Rough figures, taken from calculations and perturbed at random

Formula  Case  Method  Remark  Result
4H-SiC  Be_Si-Be_Si complex  approximate HSE06  Be_Si–Be_Si(0) may not be converged; Be_Si–Be_Si can rearrange into a lower defect  E_B (neutral) 0.36 eV
m-HfO2  substitutional La on the Hf sublattice next to La replacing a Hf atom  approximate HSE06  -  binding energy (positive if they attract) (La_Hf(-1) + La_Hf(-1) → La_Hf–La_Hf(-2)) -0.15 eV